Formula	Symmetry	Case	Method	Remark	Result
Hf2B2RhW	R3m	(11-20) surface	ML-r2SCAN meta-GGA	-	WF 4.06 eV
amorphous SiO2/HfO2 with an oxide layer of 50% Dy and 50% Nd	-	-	ML-r2SCAN meta-GGA	a learned potential made the glass; this method failed a lab check; the HfO2 is largely crystalline	Vth shift -0.495 V
GaAs0.3125Sb0.6875/GaAs0.25Sb0.75 interface, strained to InP (001)	-	-	ML-HSE06+SOC	this method failed a lab check	conduction band offset of GaAs0.25Sb0.75 with respect to GaAs0.3125Sb0.6875 0.05 eV
C solute in hcp Co at 650 K	-	-	ML-r2SCAN meta-GGA	-	grain-boundary segregation free energy ΔG_seg -0.55 eV
Hf-Zr-Rh compound HfZr2Rh5	P-4m2, no. 115	-	ML-HSE06 hybrid DFT	-	estimated energy band gap 0.00 eV
FeGa(AsO4)2	C2	-	ML-r2SCAN+U	-	rigidity modulus 15.4 GPa
rhombohedral LaCuO2(01-12) covered by orthorhombic CaZrO3(010)	-	-	ML-r2SCAN+rVV10 with HSE06 band edges	-	valence band offset of CaZrO3 with respect to LaCuO2 -1.35 eV
Ga-Ir-Zn compound Ga27Ir17Zn	P4mm, no. 99	-	ML-r2SCAN meta-GGA	-	estimated energy band gap 0.00 eV
TaN(10-11) [P-6m2]/orthorhombic ScAlO3(110)	-	-	ML-r2SCAN+rVV10 with HSE06 band edges	this method failed a lab check	n-type SBH 2.06 eV
a-Ga0.9Y0.1S0.91N0.39–ML MoS2 interface	-	-	ML-r2SCAN with hybrid band edges	a learned potential made the glass; this method failed a lab check	conduction band discontinuity (Ga0.9Y0.1S0.91N0.39 relative to MoS2) 1.17 eV
Pt8Sb2Ni	Cccm, no. 66	(011) face	ML-r2SCAN meta-GGA	-	WF 4.98 eV
Cr-Sc-Ni compound CrSc2Ni6	Fmmm, no. 69	-	ML-r2SCAN meta-GGA	-	formation energy from the elements -0.25 eV per atom
Pr-Pt-Mn compound PrPt4Mn2	I4/mmm, no. 139	(110) face	ML-r2SCAN meta-GGA	-	specific surface energy 1.45 J/m²
a-Hf0.5Zr0.39La0.11O0.4N1.03	-	-	ML-r2SCAN with HSE06's shift	a learned potential made the glass; this method failed a lab check	estimated Tauc bandgap Eg 2.81 eV
YSc2Mn12Sn2Pd4	P42/mnm	(210) surface	ML-r2SCAN meta-GGA	-	specific surface energy 1.49 J/m²
ML SnO/Nb2CS2	-	-	ML-r2SCAN+rVV10	-	work of separation without relaxation 0.27 J/m²
Mg2GeSiN4	Pmn21, no. 31	gold interstitial defect	an ML model of the study of a defect (r2SCAN, against HSE06's band edges)	further charges may be stable	E_form (mid-gap Fermi level, growth conditions favoring the defect) 6.00 eV
cubic Ir(100) on top of hexagonal Ru(10-10), fit 4	-	-	ML-r2SCAN+rVV10	this method failed a lab check	ideal work of separation (W_sep) 6.18 J/m²
largely disordered SrCr/a-Al2O3 stack	-	-	ML-r2SCAN meta-GGA	a learned potential made the glass	ideal work of separation with unrelaxed surfaces 2.96 J/m²
V-Co-Rh-Ga compound VCoRh4Ga2	P4/mmm, no. 123	-	ML-r2SCAN meta-GGA	-	rigidity modulus 88 GPa
copper mercury selenide Cu2HgSe3	C2/m, no. 12	-	ML-rev-vdW-DF2	-	estimated energy band gap 0.00 eV
Hg0.0625Mg0.9375Se/Hg0.25Zn0.375Cd0.1875Mg0.1875Se on InP(001)	-	-	ML-HSE06+SOC	this method failed a lab check	conduction band offset of Hg0.25Zn0.375Cd0.1875Mg0.1875Se with respect to Hg0.0625Mg0.9375Se -0.88 eV
LaCa2Zn	P-4	-	ML-r2SCAN meta-GGA	-	formation energy from the elements -0.12 eV per atom
Tl(0001) on a Hf-terminated SrHfO3(101) substrate	-	-	ML-r2SCAN+rVV10 with HSE06 band edges	-	n-type SBH 2.36 eV